Estimated by a model fitted to DFT

Crystal; Theory; Remark; Work of separation [J m-2]
P21/c BaO2H2(001) on Pmn21 Cu2MgSiSe4(010); ML-r2SCAN+rVV10; -; 0.4
hexagonal YCu5(11-21)/tetragonal Ta2Ni(110) interface; ML-r2SCAN+rVV10; -; 3.9
hexagonal Mg(0001)/tetragonal BaCu2O2(001) interface; ML-r2SCAN+rVV10; this method failed a lab check: work of separation; 1.3
413 MAX phase AlTi4N3(0001)/hexagonal Pt2B(0001) interface; ML-r2SCAN+rVV10; -; 6.1
P21/m TaSe3(001) on Pm-3m RbCaF3(110); ML-r2SCAN+rVV10; this method failed a lab check: work of separation; 0.4
hexagonal WN(10-10)/tetragonal AgInSe2(110) interface; ML-r2SCAN+rVV10; this method failed a lab check: work of separation; 0.4
orthorhombic Fe3C(010)/hexagonal Ti2AlC(0001) interface; ML-r2SCAN+rVV10; -; 4.4
trigonal Ta2C(01-11)/cubic HfN(100) interface; ML-r2SCAN+rVV10; -; 3
C2/m Sr2Ru3O10(10-1) on P63/mmc CuScO2(11-20); ML-r2SCAN+rVV10; this method failed a lab check: work of separation; 1.6
cubic RbF(100)/cubic SnF3(100) interface; ML-r2SCAN+rVV10; -; 0.2
hexagonal Zn(0001)/trigonal BaSb2O6(10-12) interface; ML-r2SCAN+rVV10; this method failed a lab check: work of separation; 1.2
hexagonal LiPd(10-11)/orthorhombic Pd2B(010) interface; ML-r2SCAN+rVV10; -; 2.7